Properties predicted by machine learning (not calculations).

MgAlAsSe in P21/c / ML-r²SCAN / ion-clamped dielectric constant (r²SCAN) 5.83
SrBiMn2O6 in Cm, O diffusion via vacancies, path: the easiest / ML-r²SCAN+U on a learned potential's paths / diffusion barrier 0.80 eV
cubic lanthanum monoselenide (100) contact to tetragonal barium ditelluride (100) / ML-r²SCAN+rVV10 with HSE06 band edges (remark: this method failed a lab check) / electron injection barrier 0.45 eV
La2Pt2O5 in P42/m / ML-HSE / high-frequency dielectric constant 5.73
Mn3Sc12Cd in P4/mmm / ML-r²SCAN / B_0 58 GPa
ZrCu13Si3Ni6 in Cmm2 / ML-r²SCAN / Drude plasma energy ħΩ_p 3.61 eV
InxAl1−xP (x = 0.125)/InAs1−xPx (x = 0.1875) interface (substrate: GaAs(001)) / ML-HSE06 + spin-orbit coupling (remark: this method failed a lab check) / conduction-band edge of InAs0.8125P0.1875 above that of In0.125Al0.875P -0.37 eV
β-Ga2O3/β-(InxGa1−x)2O3 (x = 0.25) interface (substrate: β-Al1.5In0.5O3(010)) / an ML model of a dielectric-dependent hybrid + spin-orbit coupling (remark: this method failed a lab check) / conduction-band edge of β-In0.5Ga1.5O3 above that of β-Ga2O3 -0.50 eV
U2CrMoO12 in P-3m1 / ML-r²SCAN+rVV10 / formation energy per atom -2.52 eV per atom
Y4SnSeS2 in I4/mmm / ML-r²SCAN / B_0 79 GPa
CoMnF6 in R-3, (11-20) surface / ML-r²SCAN+U / ionization potential (IP) 8.67 eV
AlNi on amorphous Al2O3 with 4.5 O/nm² between them / ML-r²SCAN (remark: a learned potential made the glass) / unrelaxed W_sep 3.01 J m-2